Machine-learning estimates, not calculations

We ran ML-predicted HSE06 on a N atom occupying an O lattice site paired with a Nb atom occupying a Hf lattice site in polar orthorhombic hafnium dioxide (space group Pca2₁) and found that its binding energy (Fermi level in the middle of the gap, isolated defects minus complex) is 0.73 eV.

We ran ML-HSE06 on N on C's site next to interstitial Mn in 4H-SiC (space group P63mc) (remark: shallow levels aren't counted) and found that its (+2/+1) double donor level above the valence band is 1.44 eV.

We ran estimated HSE06 on a Ge atom occupying a Si lattice site paired with a Fe interstitial in low quartz (silicon(IV) oxide) and found that its binding energy (Ge_Si[−1] + Feᵢ[−1] -> (Ge_Si–Feᵢ)[−2], isolated defects minus complex) is 0.98 eV.

When a substitutional Sb atom paired with a Mn interstitial in elemental silicon-I is calculated with ML-estimated HSE06 (remark: shallow levels aren't counted), the (+2/+1) double donor level above the valence band is 0.66 eV.